Machine-learning estimates for real and hypothetical materials (not first-principles results)

O26 Si4 Sr3 Ta6 [P-62m], substitutional ruthenium impurity at the tantalum site (Ru_Ta) by ML-hybrid DFT (HSE06) (remark: further charges may be stable) → donor level (+/0) above Ev 1.16 eV
Sc3 Se2 Si1(112) surface [Immm] by ML-DFT (r2SCAN) → r²SCAN ΔE_ads(F) -2.02 eV
Co1 Li2 Sn1(110) surface [Fm-3m] by ML-DFT (r2SCAN) → surface formation energy 0.80 J/m²
In1 La3 Ni1 S7(11-20) surface [P63], from the bulk band edges by ML-DFT (r2SCAN) → IP 4.33 eV
cubic YZn(111) on monoclinic Mg3P2O8(011) by ML-r2SCAN+rVV10 (remark: this method failed a lab check) → work of separation 0.94 J/m²
Hf1 N4 Y3 [Cmmm] by ML-DFT (r2SCAN) → bulk resistivity at room temperature 15.0 μΩ cm
TiP/InP(110) stack by ML-r2SCAN with HSE06 band edges (remark: this method failed a lab check) → electron barrier height 0.28 eV
glassy (P2O5)0.36(Al2O3)0.24(HfO2)0.4 by ML-DFT (r2SCAN) (remark: a learned potential made the glass) → static dielectric constant 6.96
N4 Sc3 Zr2 [P-3m1] by ML-DFT (r2SCAN) → ħω_p 3.21 eV
In1 Se3 Si1 [C2/m], selenium-site vacancy (V_Se), growth conditions giving the lowest defect formation energy by ML-r2SCAN+rVV10 with HSE06 band edges (remark: further charges may be stable) → defect formation enthalpy with the Fermi energy at midgap 1.18 eV
amorphous As11Ge10Si13Se66 by an ML model of a learned potential → mass per unit volume 3.62 g/cm^3
C14H14MnBi2O5S2 [C2/c] by ML-r2SCAN+rVV10 (remark: without LO-TO splitting) → top zone-centre optical mode 3332 1/cm
Ca1 O16 Pb12 Sr3 [P-3m1], neutral oxygen-site vacancy (V_O), O-rich regime by ML-r2SCAN+rVV10 → E_form 3.48 eV
ZrS2 monolayer/Ta(100) by ML-r2SCAN+rVV10 → work of separation without relaxation 3.28 J/m²
Cd6GeTe8 [Imm2] by ML-r2SCAN+rVV10 → formation energy per atom -0.36 eV atom⁻¹
Ca4 Hf1 N4 [P21/c] by ML-GW (G₀W₀@r2SCAN) → estimated band gap Eg 2.58 eV
CoSi2 on 4H-SiC(0001) by ML-DFT (r2SCAN) → interfacial energy 1.74 J/m²
Nd3TlC [Pm-3m], neutral Nd vacancy, Nd-rich by ML-DFT (r2SCAN) → E_form 2.91 eV
amorphous Nb0.6Hf0.4S2.3/InGaAs2 gate stack by ML-r2SCAN with hybrid band edges (remark: a learned potential made the glass; this method failed a lab check) → ΔEc (Nb0.6Hf0.4S2.3 relative to InGaAs2) 1.48 eV
Ba2 Sc1 Ta3 [Immm] by ML-DFT (r2SCAN) → bulk modulus K 31.3 GPa
N2 Na1 Nb1 [P41212] by ML-hybrid DFT (HSE06) → estimated band gap Eg 2.92 eV
BaTiO3/Ba0.5Pb0.5SnO3 on Ba0.5Sr0.5TiO3(001) by an ML model of a dielectric-dependent hybrid+SOC (remark: this method failed a lab check) → CBM of Ba0.5Pb0.5SnO3 relative to BaTiO3 -0.19 eV
TiPt8 on BeTe(110) by ML-r2SCAN with HSE06 band edges (remark: this method failed a lab check) → electron barrier height 1.82 eV
B5 Ti2 Zn1(001) surface [Cmmm] by ML-DFT (r2SCAN) → work function 4.53 eV